Approximate values from a learned model for possibly hypothetical materials:

| Crystal | Space group | System | Method | Adsorption energy of N by RPBE [eV] |
|---|---|---|---|---|
| Mn₈MoZr₃ | R3m | (112̄0) surface | ML-RPBE | -2.15 |